Formula	Space group	System	Theory	Migration barrier [eV]
ordered AlAs$_{0.25}$P$_{0.75}$	P-43m, cubic	interstitial Al diffusion, ion charge: 3, path: the easiest	ML-r2SCAN on a learned potential's paths	1.30
CaSe	Fm-3m, cubic	Ca diffusion via vacancies, ion charge: 2, path: the easiest	ML-HSE06 on a learned potential's paths	1.76